# ML estimates for possibly hypothetical materials (not first-principles results)

ML-r2SCAN run on rhombohedral BaNbF6 [R-3m, rhombohedral] finished: cell volume per atom = 16.8 Å³ per atom
ML-r²SCAN+U run on orthorhombic Mg2BiGaO5 [Pbcm, orthorhombic] finished: cell volume per atom = 12.4 Å³ per atom
ML-r2SCAN run on tetragonal RaO2 [I4/mmm, tetragonal] finished: cell volume per atom = 17.9 Å³ per atom
ML-r2SCAN run on hexagonal TaAu2 [P6_422, hexagonal] finished: cell volume per atom = 17.4 Å³ per atom
ML-r²SCANh run on trigonal CuCa4O5 [P312, trigonal] finished: cell volume per atom = 12.9 Å³ per atom
ML-HSE06 run on orthorhombic NbF2 [Pbcn, orthorhombic] finished: cell volume per atom = 14.6 Å³ per atom
ML-r2SCAN run on monoclinic Ba8RhPd2In [P2/m, monoclinic] finished: cell volume per atom = 46.3 Å³ per atom
ML-r2SCAN run on orthorhombic CuHgPtSe4 [Imma, orthorhombic] finished: cell volume per atom = 22.6 Å³ per atom
ML-r2SCAN run on triclinic Eu2Pt(SO4)2(TeO3)2 [P-1, triclinic] finished: cell volume per atom = 14.6 Å³ per atom
ML-r²SCAN+rVV10 run on orthorhombic CuUZrTe5 [Pmma, orthorhombic] finished: cell volume per atom = 28.4 Å³ per atom
ML-r2SCAN run on tetragonal Nb8As [I4/mmm, tetragonal] finished: cell volume per atom = 17.7 Å³ per atom
ML-r²SCAN+D4 run on TeCrO6 [P-1] finished: cell volume per atom = 12.9 Å³ per atom
ML-r2SCAN run on orthorhombic TiInCu [Imma, orthorhombic] finished: cell volume per atom = 16.8 Å³ per atom
ML-r²SCAN0 run on Sr7PbGa16O32 [P3] finished: cell volume per atom = 14.2 Å³ per atom
ML-r2SCAN run on tetragonal Mn4Cu2Ga2C [P4/mmm, tetragonal] finished: cell volume per atom = 12.7 Å³ per atom
ML-r2SCAN run on monoclinic WMo4Al [C2/m, monoclinic] finished: cell volume per atom = 15.5 Å³ per atom